Learned estimates of DFT results for possibly hypothetical materials.

With ML-DFT (r2SCAN), we obtain for LiNbO2 (P63/mmc) (remark: without LO-TO splitting) an ω_max(Γ) of 703 cm⁻¹.
Calculations on Ca5In2C7 (P-1) with ML-DFT (r2SCAN) (remark: without LO-TO splitting) yield an ω_max(Γ) of 1743 cm⁻¹.
Calculations on intermetallic ZrCu2Zn (Fm-3m) with ML-DFT (r2SCAN) (remark: without LO-TO splitting) yield an ω_max(Γ) of 221 cm⁻¹.
With ML-r2SCAN+U, we obtain for thallium uranium oxide (Tl2UO6) (P-31m) (remark: without LO-TO splitting) an ω_max(Γ) of 664 cm⁻¹.
Calculations on Ir25P9 (P-3) with ML-DFT (r2SCAN) (remark: without LO-TO splitting) yield an ω_max(Γ) of 433 cm⁻¹.
Calculations on Al6V3Ga16Ru6O8 (Fmm2) with ML-r2SCAN+U (remark: without LO-TO splitting) yield an ω_max(Γ) of 608 cm⁻¹.
With ML-DFT (r2SCAN), we obtain for yttrium zirconium rhodium oxide (YZr2RhO7) (R3) (remark: without LO-TO splitting) an ω_max(Γ) of 707 cm⁻¹.
With ML-PBEsol+U, we obtain for cadmium manganese tin oxide (CdMn2SnO6) (R3) (remark: without LO-TO splitting) an ω_max(Γ) of 592 cm⁻¹.
With ML-r2SCAN+rVV10, we obtain for C8H8Cl2N4Cd (Ccce) (remark: without LO-TO splitting) an ω_max(Γ) of 3338 cm⁻¹.
With ML-r2SCAN+U, we obtain for MgMnHf2O6 (R3) (remark: without LO-TO splitting) an ω_max(Γ) of 684 cm⁻¹.
Calculations on zirconium aluminum nitride (Zr5Al3N) (P6_3/mcm) with ML-DFT (r2SCAN) (remark: without LO-TO splitting) yield an ω_max(Γ) of 575 cm⁻¹.
Calculations on Y2CoFeO6 (R-3) with ML-r2SCAN+U (remark: without LO-TO splitting) yield an ω_max(Γ) of 676 cm⁻¹.
With ML-DFT (r2SCAN), we obtain for Ra7Ba25O32 (P-6m2) (remark: without LO-TO splitting) an ω_max(Γ) of 459 cm⁻¹.
Calculations on Nd4Te3S3 (R3m) with ML-r2SCAN+rVV10 (remark: without LO-TO splitting) yield an ω_max(Γ) of 278 cm⁻¹.
Calculations on PbISeSF (C2/m) with ML-HSE06+D3 (remark: without LO-TO splitting) yield an ω_max(Γ) of 495 cm⁻¹.
Calculations on calcium cobalt ruthenium oxide (CaCoRuO5) (C2/c) with ML-r2SCAN+U (remark: without LO-TO splitting) yield an ω_max(Γ) of 790 cm⁻¹.
With ML-DFT (r2SCAN), we obtain for CdF2 (P42/mnm) (remark: without LO-TO splitting) an ω_max(Γ) of 452 cm⁻¹.
Calculations on Y5Cu8GeTe3C2 (R-3m) with ML-DFT (r2SCAN) (remark: without LO-TO splitting) yield an ω_max(Γ) of 643 cm⁻¹.
With ML-r2SCAN+rVV10, we obtain for rubidium magnesium iodide (Rb6MgI8) (R-3) (remark: without LO-TO splitting) an ω_max(Γ) of 181 cm⁻¹.
With ML-DFT (r2SCAN), we obtain for AgCuB2Se4 (I-4) (remark: without LO-TO splitting) an ω_max(Γ) of 569 cm⁻¹.
With ML-DFT (r2SCAN), we obtain for silver chromium tin sulfide (Ag2Cr2SnS6) (C2/m) (remark: without LO-TO splitting) an ω_max(Γ) of 378 cm⁻¹.
With ML-r2SCAN+rVV10, we obtain for Sr6Ag3SbAs4 (P4/mmm) (remark: without LO-TO splitting) an ω_max(Γ) of 186 cm⁻¹.
Calculations on Ta7Ge8OsW7SeS49 (P4/nmm) with ML-r2SCAN+rVV10 (remark: without LO-TO splitting) yield an ω_max(Γ) of 469 cm⁻¹.
With ML-DFT (r2SCAN), we obtain for yttrium silver gold fluoride (YAg2Au2F15) (P2_1/m) (remark: without LO-TO splitting) an ω_max(Γ) of 647 cm⁻¹.
With ML-DFT (r2SCAN), we obtain for TiNb4Cu9S14 (Pnnm) (remark: without LO-TO splitting) an ω_max(Γ) of 424 cm⁻¹.
With ML-DFT (r2SCAN), we obtain for copper barium uranium sulfide (Cu2Ba2US5) (C2/m) (remark: without LO-TO splitting) an ω_max(Γ) of 327 cm⁻¹.
With ML-DFT (r2SCAN), we obtain for ScNbCo2P2 (Pmn21) (remark: without LO-TO splitting) an ω_max(Γ) of 423 cm⁻¹.
With ML-HSEsol, we obtain for LiAgCS3 (Cc) (remark: without LO-TO splitting) an ω_max(Γ) of 1079 cm⁻¹.
Calculations on Mn3Co3Si2Ge2 (R-3) with ML-DFT (r2SCAN) (remark: without LO-TO splitting) yield an ω_max(Γ) of 384 cm⁻¹.
With ML-DFT (r2SCAN), we obtain for In12SiO24 (P-6m2) (remark: without LO-TO splitting) an ω_max(Γ) of 856 cm⁻¹.
With ML-DFT (r2SCAN), we obtain for La2YSiN3 (Cmcm) (remark: without LO-TO splitting) an ω_max(Γ) of 694 cm⁻¹.
Calculations on SbB2O4(OH) (P3_1) with ML-DFT (r2SCAN) (remark: without LO-TO splitting) yield an ω_max(Γ) of 3268 cm⁻¹.